# Output of a DFT surrogate for known or invented materials

We ran ML-r2SCAN+U on Zn₂Ga₃RhO₈ (R3̄m, no. 166) (remark: without LO-TO splitting) and found that its highest-frequency Γ mode without LO–TO splitting is 691 cm^-1. We ran ML-r²SCAN on Na₃Ca₆Cr₂Fe₄N₉ (P4₂/mnm, no. 136) (remark: without LO-TO splitting) and found that its highest-frequency Γ mode without LO–TO splitting is 828 cm^-1.